Estimated by a model fitted to DFT

With ML-HSE06, we obtain for C occupying one Zr site adjacent to an interstitial C atom in monoclinic ZrO2 (remark: shallow levels aren't counted) a transition level above valence band (-2/-4) of 4.57 eV.

With estimated r2SCAN, we obtain for interstitial N diffusion in Y3Al5O12 [Ia-3d] (garnet, charge +1) a long-range migration barrier of 1.09 eV.

Calculations on a complex of Ca substituting for In and interstitial F in bixbyite In2O3 with surrogate HSE06 yield an energy gain upon Ca_In(0) + F_i(0) → Ca_In–F_i(0) of 0.84 eV.

Calculations on Cu substituting for Ga paired with Zr at a Ga site in zinc-blende GaAs with ML-HSE06 (remark: shallow levels aren't counted) yield a charge transition level (0/-1) below the conduction band minimum of 1.12 eV.

Calculations on interstitial Li with the Co_i defect as its nearest neighbour in diamond-cubic Ge [Fd-3m] with ML-predicted HSE06 (remark: shallow levels aren't counted) yield a ε(+2/0) referenced to the valence band edge of 0.65 eV.

Calculations on La on Hf's site next to interstitial Fe in HfO2 [Pca21] with surrogate HSE06 yield a binding energy (attraction positive) for La_Hf(-1) + Fe_i(+3) → La_Hf–Fe_i(+2) of 0.81 eV.

Calculations on a complex of In replacing an Y atom and Mo replacing an Y atom in cubic Y2O3 with surrogate HSE06 (remark: shallow levels aren't counted) yield a CBM-referenced depth of ε(-2/-3) of 0.11 eV.

Calculations on interstitial vanadium diffusion in rhombohedral LiTaO3 (q = +3) with ML-predicted r2SCAN meta-GGA yield a migration barrier of 2.25 eV.